Neural-network predictions for real and hypothetical materials (not simulated directly).

Formula & Space group & Theory & Result \\
\hline
Y$_{2}$FeSbO$_{7}$ & Imma, orthorhombic & ML-r2SCAN+U shifted to the HSE06 gap & n(589 nm) 2.06 \\
Sr2Fe3Ru & P63/mmc & ML-r²SCAN & wavelength of the dip in R(λ) 511 nm \\
Nd$_{4}$MnOS$_{6}$ & P6$_{3}$mc, hexagonal & ML-r2SCAN shifted to the HSE06 gap & index of refraction along c at a wavelength of 589 nm 2.67 \\
Mn$_{9}$Sn$_{8}$Pt$_{2}$ & C2/c, monoclinic & ML-r²SCAN & visible light transmittance of a 10 nm film 23.1 % \\